Estimated by a model fitted to DFT

Within surrogate DFT-HSE06, As on N's site next to Y on Al's site in wurtzite AlN (P63mc) is found to have a binding energy (positive if they attract) (between neutral defects) of -0.19 eV.

W migration by the vacancy mechanism in Si (Fd-3m) (diamond-cubic, on Si's site, paired with a vacancy of Si, charge -1) was studied in ML-DFT-r2SCAN, where its migration barrier equals 2.06 eV.

Substitutional C on the O site complexed with substitutional Ti on the La site in A-lanthanum sesquioxide was studied in ML-DFT-HSE06 (remark: shallow levels aren't counted), where its transition level above valence band (+3/+1) equals 3.07 eV.

Within ML-predicted DFT-HSE06, substitutional Ge on the Si site complexed with a Li interstitial in beta-trisilicon tetranitride is found to have a binding energy (positive if they attract) (Fermi level at mid-gap) of 0.09 eV.

Within ML-DFT-HSE06, Se on N's site next to interstitial H in wurtzite GaN (P63mc) is found to have a binding energy (positive if they attract) (Se_N(+1) + H_i(+1) → Se_N–H_i(+2)) of -0.51 eV.

Within surrogate DFT-HSE06, interstitial C next to interstitial Co in CaF2 (Fm-3m) is found to have a binding energy (positive if they attract) (C_i(+1) + Co_i(+1) → C_i–Co_i(+2)) of 0.08 eV.

Si migration by the interstitial mechanism in ZnSe (F-43m) (zinc-blende, charge +4) was studied in ML-predicted DFT-HSE06, where its migration barrier equals 1.52 eV.

C on O's site next to Ni on Hf's site in monoclinic HfO2 (P21/c) was studied in ML-estimated DFT-HSE06 (remark: shallow levels aren't counted), where its transition level above valence band (0/-1) equals 3.73 eV.

Substitutional Ag on the Zn site complexed with substitutional Cu on the Zn site in zinc monoxide (ZnO) was studied in ML-estimated DFT-HSE06 (remark: shallow levels aren't counted), where its transition level above valence band (+1/0) equals 0.27 eV.

Substitutional Ga on the W site complexed with a Cu interstitial in 2H-tungsten(IV) sulfide was studied in ML-estimated DFT-HSE06, where its binding energy (positive if they attract) (Ga_W(-3) + Cu_i(+1) → Ga_W–Cu_i(-2)) equals 1.7 eV.

Substitutional La on the Ga site complexed with substitutional Mg on the Zn site in indium gallium zinc oxide (InGaZnO₄) (P2/m) (alloy with ordered site occupancy) was studied in ML-DFT-HSE06, where its binding energy (positive if they attract) (Fermi level at the conduction band's bottom) equals 0.03 eV.

Within ML-estimated DFT-HSE06, substitutional La on the Al site complexed with a vanadium interstitial in alpha-aluminum(III) oxide is found to have a binding energy (positive if they attract) (between neutral defects) of 0.55 eV.

Substitutional Zn on the Ce site complexed with an O vacancy in cubic ceric oxide was studied in ML-predicted DFT-HSE06 (remark: shallow levels aren't counted), where its transition level above valence band (0/-1) equals 3.17 eV.

Within surrogate DFT-HSE06, substitutional P on the O site complexed with a Zr vacancy in monoclinic zirconium(IV) oxide (remark: shallow levels aren't counted) is found to have a transition level above valence band (+5/+3) of 1.54 eV.

Substitutional Al on the Si site complexed with a Cl interstitial in zircon (ZrSiO₄) was studied in estimated DFT-HSE06 (remark: shallow levels aren't counted), where its transition level below conduction band (-1/-2) equals 2.06 eV.

Within ML-DFT-HSE06, substitutional P on the S site complexed with a Li interstitial in 2H-moly disulfide is found to have a binding energy (positive if they attract) (Fermi level at mid-gap) of 0.58 eV.

Within ML-DFT-HSE06, As on O's site next to B on Si's site in α-quartz SiO2 (P3221) is found to have a binding energy (positive if they attract) (As_O(-1) + B_Si(-1) → As_O–B_Si(-2)) of -0.73 eV.

Within ML-estimated DFT-HSE06, Ti on Mg's site next to interstitial Be in MgO (Fm-3m) is found to have a binding energy (positive if they attract) (Ti_Mg(+1) + Be_i(+2) → Ti_Mg–Be_i(+3)) of -0.8 eV.

B on Ge's site next to Ti on Ge's site in alpha-quartz GeO2 (P3121) was studied in ML-DFT-HSE06 (remark: shallow levels aren't counted), where its transition level above valence band (+1/0) equals 0.74 eV.

Substitutional P on the Cd site complexed with an O interstitial in cadmium(II) telluride (CdTe) was studied in ML-DFT-HSE06, where its binding energy (positive if they attract) (P_Cd(-1) + O_i(0) → P_Cd–O_i(-1)) equals 0.43 eV.

Substitutional Mo on the Sc site complexed with a Sc vacancy in cubic scandium sesquioxide was studied in estimated DFT-HSE06, where its binding energy (positive if they attract) (Fermi level at the conduction band's bottom) equals -0.62 eV.

Hf migration by the interstitial mechanism in SiC (P63mc) (4H, charge +2) was studied in ML-estimated DFT-r2SCAN, where its migration barrier equals 2.1 eV.

Within ML-estimated DFT-HSE06, substitutional B on the Ga site complexed with substitutional Se on the O site in monoclinic gallium sesquioxide is found to have a binding energy (positive if they attract) (between neutral defects) of 0.78 eV.

Substitutional Ga on the P site complexed with a H interstitial in indium monophosphide (InP) was studied in surrogate DFT-HSE06, where its binding energy (positive if they attract) (Ga_P(-1) + H_i(+1) → Ga_P–H_i(0)) equals 1.06 eV.